Estimated by a model fitted to DFT

P63/mmc Ti(0001) on Pm-3m Ba3SnO(100) was studied in surrogate r2SCAN+rVV10, where its work of separation equals 2 J/m². Within surrogate r2SCAN+rVV10, the antimony trisulfide (100) (Pnma)/bismuth telluride (0001) (R3̄m) interface is found to have a work of separation of 0.21 J/m². the yttrium hexaboride (110) (Pm3̄m)/neodymium oxychloride (001) (P4/nmm) interface was studied in surrogate r2SCAN+rVV10 (remark: this method failed a lab check: work of separation), where its work of separation equals 0.65 J/m². Within surrogate r2SCAN+rVV10, the lanthanum monoselenide (100) (Fm3̄m)/Ca₄Bi₂O (001) (I4/mmm) interface (remark: this method failed a lab check: work of separation) is found to have a work of separation of 0.55 J/m². Within surrogate r2SCAN+rVV10, the copper dialuminide (110) (I4/mcm)/potassium telluride (111) (Fm3̄m) interface (remark: this method failed a lab check: work of separation) is found to have a work of separation of 0.4 J/m². the tantalum hemicarbide (011̄1) (P3̄m1)/cesium peroxide (010) (Immm) interface was studied in surrogate r2SCAN+rVV10 (remark: this method failed a lab check: work of separation), where its work of separation equals 1.95 J/m². the praseodymium oxychloride (001) (P4/nmm)/YNiSb (100) (F4̄3m) interface was studied in surrogate r2SCAN+rVV10, where its work of separation equals 0.55 J/m². Within surrogate r2SCAN+rVV10, P-3m1 Li2CeN2(0001) on Pnma CaTiO3(100) is found to have a work of separation of 0.97 J/m². Within surrogate r2SCAN+rVV10, the CuPd (110)–rhombohedral perovskite-type lanthanum aluminate (101̄0) interface (remark: this method failed a lab check: a work of adhesion's change between two substrates) is found to have a work of separation of 1.15 J/m². the HfW₂ (100) (Fd3̄m)/niobium (110) (Im3̄m) interface was studied in surrogate r2SCAN+rVV10, where its work of separation equals 4.53 J/m². Within surrogate r2SCAN+rVV10, the Nb₃Se₄ (101̄0) (P6₃/m)/MnIr (110) (P4/mmm) interface is found to have a work of separation of 2.1 J/m². the Pt₃Sn (111)–caesium chloride-type ruthenium monosilicide (110) interface was studied in surrogate r2SCAN+rVV10 (remark: this method has passed no lab check, and failed one on pairs that react), where its work of separation equals 3.17 J/m².